1. In0.125Ga0.875As/MgS0.4375Te0.5625 on Ge(110): ML-HSE06 + spin-orbit coupling (remark: this method failed a lab check) valence band step from MgS0.4375Te0.5625 to In0.125Ga0.875As 0.7 eV
2. magnesium rhodium silicide Mg5Rh6Si (space group No. 65): ML-r²SCAN plasma energy 5.7 eV
3. La2Zn3Ag3Pt3 intermetallic (space group No. 227): ML-r²SCAN plasma energy 3.4 eV
4. barium yttrium molybdenum oxide BaY2Mo4O16 (space group No. 15): ML-HSE predicted E_gap 4.8 eV
5. CaCoGa intermetallic (space group No. 129), (001) slab: an ML model of the study of adsorption in HSE06 (starting from r2SCAN's structures) DFT-HSE06 adsorption energy of atomic carbon 3.2 eV
6. FeN2 (space group P4/mmm), neutral N vacancy, N-rich: ML-r²SCAN defect formation energy 0.1 eV
7. BiTl2O3F3 (space group Pca21), (010) surface: ML-r²SCAN ionization potential (IP) 7.2 eV
8. lanthanum indium oxide La6In2O11 (space group No. 6): ML-r²SCAN modulus of elasticity in shear 44 GPa
9. amorphous SiO2/HfO2 with a mixed-oxide dipole layer (50% Ba, 50% Tl): ML-r²SCAN (remark: a learned potential made the glass; this method failed a lab check; the HfO2 is largely crystalline) Vth change -1.28 V
10. Ca(NF3)(F5BN)2 (space group No. 14): ML-r2SCAN+rVV10 me* 16 m0
11. CaSi8GeAs9 (space group No. 58), germanium self-interstitial: ML-r2SCAN with HSE06 band edges (remark: further charges may be stable) E(0/1+) - E_VBM 0.8 eV
12. amorphous Sb16Se59Te25: ML-r2SCAN+rVV10 (remark: a learned potential made the glass) mass density (ρ) 5.1 g/cm3
13. strontium indium phosphide SrInP (space group No. 129): ML-PBEsol + spin-orbit coupling ρ(300 K) 41 micro-ohm cm
14. Ir3Zr/a-Al2O3 gate stack: ML-r²SCAN (remark: a learned potential made the glass) unrelaxed work of separation 2.3 J m-2
15. bismuth scandium niobium oxide BiScNbO6 (space group No. 102): ML-HSE predicted E_gap 0.0 eV
16. In0.9375Al0.0625As0.875Sb0.125/In0.125Al0.625Ga0.25Sb interface grown on InAs(001): ML-HSE06 + spin-orbit coupling (remark: this method failed a lab check) conduction band step from In0.9375Al0.0625As0.875Sb0.125 to In0.125Al0.625Ga0.25Sb 1.3 eV
17. NiAsAg (space group P-62m): ML-r²SCAN E_form 0.0 eV per atom
18. amorphous Hf61Zr20Si19 oxynitride with 63% N: ML-r2SCAN+rVV10 (remark: a learned potential made the glass) mass density (ρ) 8.1 g/cm3
19. MnCoCuZn intermetallic (space group No. 119), (116) slab: ML-r²SCAN E_vac − EF 4.4 eV
20. Mg6Cd6Sn12SbP23 (space group No. 1): ML-HSEsol predicted E_gap 1.6 eV
21. BaSr2Cu intermetallic (space group No. 63): ML-r2SCAN+rVV10 B0 15 GPa
22. barium aluminum silver germanide BaAlAg4Ge4 (space group No. 156), (11-20) slab: ML-r²SCAN E_vac − EF 4.1 eV
23. Li12GaIrPtO24 (space group No. 38): ML-r²SCAN (remark: without LO-TO splitting) maximum zone-center phonon frequency (no LO-TO splitting) 951 cm-1
24. largely disordered HfPt/a-ZrO2 gate stack: ML-r²SCAN (remark: a learned potential made the glass) unrelaxed work of separation 4.5 J m-2
25. Cmcm BaPdS2(110) on R-3m NaYS2(0001), fit 2: ML-r2SCAN+rVV10 (remark: this method failed a lab check) work of interfacial separation 0.7 J m-2
26. K2Lu2ZnSe4O17 (space group No. 4): ML-r²SCAN (remark: without LO-TO splitting) maximum zone-center phonon frequency (no LO-TO splitting) 943 cm-1
27. Cu10Hg3Zn2Ge5S20 (space group No. 5), (110) slab, from the bulk band edges: ML-HSE ionization potential (IP) 5.8 eV
28. Ti3WCu2 intermetallic (space group No. 123): ML-r²SCAN plasma energy 3.9 eV
29. Sr4Ga4SiSn2O16 (space group No. 186): ML-r²SCAN low-frequency dielectric constant 12
30. Ta0.49Ge0.13Se0.38 glass: ML-r2SCAN with HSE06's shift (remark: a learned potential made the glass; this method failed a lab check) predicted optical band gap (Tauc) 2.3 eV
31. film of B35 CoSn (20-21) on cubic Li2Te (110): ML-r2SCAN+rVV10 (remark: this method failed a lab check) work of interfacial separation 0.8 J m-2
32. Co2SnHg2Ge2PbBr12 (space group P1): ML-r2SCAN+rVV10 E_form -0.6 eV per atom